Machine-learning estimates, not calculations

estimated r2SCAN+rVV10 predicts that Pnma TiSi(210) on Fm-3m K2SnCl6(100) (remark: this method failed a lab check: work of separation) has a work per unit area to separate the interface into two free surfaces of 0.4 J m-2.
estimated r2SCAN+rVV10 predicts that Mg(0001) on a ScB2(10−11) substrate (remark: this method has passed no lab check, and failed one on pairs that react) has a reversible work per unit area to separate the interface into two free surfaces of 1.8 J m-2.
estimated r2SCAN+rVV10 predicts that t-ZrO2(001) covered by hexagonal NdGa2(0001) (remark: this method failed a lab check: work of separation) has a work per unit area to separate the interface into two free surfaces of 1.8 J m-2.
estimated r2SCAN+rVV10 gives rhombohedral RbNdS2(10-14) covered by skutterudite CoSb3(110) a work per unit area to separate the interface into two free surfaces of 0.7 J m-2.
estimated r2SCAN+rVV10 gives hexagonal C(0001) covered by orthorhombic TiSi(110) a work per unit area to separate the interface into two free surfaces of 0.5 J m-2.
estimated r2SCAN+rVV10 predicts that monoclinic Sr2B2O5(101) covered by cubic ZnS(110) has a work per unit area to separate the interface into two free surfaces of 0.7 J m-2.
estimated r2SCAN+rVV10 gives P4/nmm BaHBr(001) on Fm-3m NaI(100) a work per unit area to separate the interface into two free surfaces of 0.5 J m-2.
estimated r2SCAN+rVV10 predicts that hexagonal PrBr3(10-10) covered by face-centered cubic Au(110) (remark: this method failed a lab check: work of separation) has a work per unit area to separate the interface into two free surfaces of 0.4 J m-2.
estimated r2SCAN+rVV10 gives cubic K2SnCl6(110) covered by tetragonal SnO2(110) a work per unit area to separate the interface into two free surfaces of 0.5 J m-2.
estimated r2SCAN+rVV10 predicts that SiO2(101) (P41212) covered by tetragonal NbRu(110) (remark: this method failed a lab check: work of separation) has a work per unit area to separate the interface into two free surfaces of 2.9 J m-2.
estimated r2SCAN+rVV10 gives Pnma TiSi(110) on P6/mmm BaAg5(0001) a work per unit area to separate the interface into two free surfaces of 1.9 J m-2.
estimated r2SCAN+rVV10 gives P42/mnm CoF2(100) on Fm-3m CaF2(110) a work per unit area to separate the interface into two free surfaces of 0.5 J m-2.
estimated r2SCAN+rVV10 gives orthorhombic Sn2S3(001) covered by tetragonal W2B(211) (remark: this method failed a lab check: work of separation) a work per unit area to separate the interface into two free surfaces of 2 J m-2.
estimated r2SCAN+rVV10 gives Fm-3m LaSe(100) on P4mm PbTiO3(210) (remark: this method failed a lab check: work of separation) a work per unit area to separate the interface into two free surfaces of 1.9 J m-2.
estimated r2SCAN+rVV10 predicts that I4/mcm Nb5Si3(101) on P-3m1 HfS2(0001) (remark: this method failed a lab check: work of separation) has a work per unit area to separate the interface into two free surfaces of 1.6 J m-2.
estimated r2SCAN+rVV10 gives t-ZrO2(001) covered by orthorhombic MgTe2O5(001) a work per unit area to separate the interface into two free surfaces of 0.4 J m-2.